Estimated by a model fitted to DFT

Within ML-predicted r2SCAN+rVV10, Pd₃Sn (100) on a CuAl (10-1) substrate is found to have a work of separation (WoS) of 4 J/m2.

Within ML-predicted r2SCAN+rVV10, LaPb₃ (111) on a CaMg₂As₂ (0001) substrate (remark: this method failed a lab check: work of separation) is found to have a work of separation (WoS) of 0.74 J/m2.

Within ML-predicted r2SCAN+rVV10, NdCd (110) on a KH (110) substrate (remark: this method failed a lab check: work of separation) is found to have a work of separation (WoS) of 1.1 J/m2.

Within ML-predicted r2SCAN+rVV10, Ba₂ZrO₄ (001) on a MoO₃ (100) substrate is found to have a work of separation (WoS) of 0.45 J/m2.

YNi₂ (100) on a RuS₂ (100) substrate was studied in ML-predicted r2SCAN+rVV10 (remark: this method failed a lab check: work of separation), where its work of separation (WoS) equals 2.45 J/m2.

V₃B₂ (100) on a Co₂FeAl (111) substrate was studied in ML-predicted r2SCAN+rVV10, where its work of separation (WoS) equals 5.47 J/m2.

Within ML-predicted r2SCAN+rVV10, Nb₃Sn (110) on a NdRhO₃ (100) substrate (remark: this method failed a lab check: work of separation) is found to have a work of separation (WoS) of 5.05 J/m2.

Within ML-predicted r2SCAN+rVV10, ScRh₃ (100) on a TlBiTe₂ (0001) substrate (remark: this method failed a lab check: work of separation) is found to have a work of separation (WoS) of 1.75 J/m2.

Within ML-predicted r2SCAN+rVV10, TlCl (110) on a cubic ZnS (110) substrate is found to have a work of separation (WoS) of 0.64 J/m2.

Ni₃S₂ (01-12) on a ScGe (010) substrate was studied in ML-predicted r2SCAN+rVV10, where its work of separation (WoS) equals 2.86 J/m2.

YNi₂ (100) on a Sc₂O₃ (100) substrate was studied in ML-predicted r2SCAN+rVV10 (remark: this method failed a lab check: work of separation), where its work of separation (WoS) equals 2.54 J/m2.

Within ML-predicted r2SCAN+rVV10, Ti₃AlC₂ (0001) on a NbGa₃ (112) substrate is found to have a work of separation (WoS) of 3.89 J/m2.